Neural-network predictions for real and hypothetical materials (not calculations)

Calculations on MoGaSr6BaF4 (P21) with ML-r2SCAN+U yield an effective mass of a hole (m*_h) of 2.18 m0.
With ML-r2SCAN, we obtain for SiO2/HfO2 (amorphous, oxide dipole layer with Be/Sr = 50/50) (remark: a learned potential made the glass; this method failed a lab check; the HfO2 is largely crystalline) a ΔVt of -0.661 V.
Calculations on NdAlGe2O7 (P21/c) with ML-HSE06 (remark: 4f levels left out) yield a predicted electronic band gap of 5.41 eV.
Calculations on the CuInSe2(101)/MgCN2(01-12) interface with ML-r2SCAN+rVV10 (remark: this method failed a lab check) yield an ideal work of separation (W_sep) of 0.36 J/m².
Calculations on YHf5ZrTaN6 (P-3m1) with ML-r2SCAN yield an intrinsic resistivity at 300 K of 37.3 μΩ-cm.
With an ML model of the study of adsorption in HSE06+D4 (starting from r2SCAN's structures), we obtain for a (201)-oriented surface of Sc3Ni2Ga intermetallic (P4/mmm) a F adsorption energy (HSE06+D4) of -2.77 eV.
With ML-r2SCAN, we obtain for Na4Ca6Mn15Si15 (R3) an elastic shear modulus of 42.8 GPa.
Calculations on a (112)-oriented surface of Sc2PdCr8 intermetallic (P4/mmm) with ML-LDA yield an electron work function of 4.20 eV.
Calculations on Sr2Y2Dy4N7 (P3m1) with ML-r2SCAN yield a formation enthalpy of -1.70 eV atom⁻¹.
Calculations on La2Sb on AlGaN2(000-1) with ML-r2SCAN yield an interface energy per unit area of 0.46 J/m².
Calculations on a (001)-oriented surface of ZnScAlO4 (zinc scandium aluminum oxide) (P2/m) with ML-r2SCAN+U yield a specific surface energy of 0.61 J/m².
Calculations on the ML WSi2N4/TaC(100) interface with ML-r2SCAN+rVV10 with HSE06 band edges (remark: this method failed a lab check) yield an n-type Schottky barrier of 0.39 eV.